Output of a DFT surrogate for materials that may not exist

formula  symmetry  method  fraction of daylight transmitted by a 10-nm-thick film [%]
La4MgNi  F-43m  ML-r²SCAN  24.4
Ba12InGa5  Immm, no. 71  ML-r²SCAN  36.8
TaFePtTi  Pmmm  ML-r²SCAN  22.6
Sc5Au4Ga  P4/mmm, no. 123  ML-r²SCAN  41.9
LaMgPd2  R-3m  ML-r²SCAN  37.9
Cr5Se6S2  P-3m1, no. 164  ML-r²SCAN  42.4
Ca21Y4Cu7Se31  I-4, no. 82  ML-r2SCAN+rVV10  82.5
NbNiLi2  Immm, no. 71  ML-r²SCAN  23.5
Ba6Ag5F  C2/m  ML-r2SCAN+rVV10  58.8
IrYAgPt  Amm2  ML-r²SCAN  21.0
La2Pd4AuGa3  P-4m2, no. 115  ML-r²SCAN  37.1
Cu3Cd  Pmmn, no. 59  ML-r²SCAN  44.4
Y5Pd  P4/mmm  ML-r²SCAN  33.2
NbZnSi2  Pbam, no. 55  ML-r²SCAN  20.3
LaSrNiPt  P2, no. 3  ML-r²SCAN  29.4
Nb4ON2  R-3m, no. 166  ML-r2SCAN+rVV10  20.7
Ba5Ca5Ga2Co4  P-3m1, no. 164  ML-r²SCAN  38.3
Fe2Rh4GaV  P4/mmm, no. 123  ML-r²SCAN  13.0
TaNi6Zn  P4/mmm, no. 123  ML-r²SCAN  14.5
Mn10In3Ga2Co5N5  Imma, no. 74  ML-r²SCAN  26.2
Sc5Sr  P4/mmm, no. 123  ML-r²SCAN  34.9
Ca6Au5Ga  Immm, no. 71  ML-r²SCAN  61.9
AuNiCuGa  R3m, no. 160  ML-r²SCAN  34.7
VTa5  P321, no. 150  ML-r²SCAN  31.3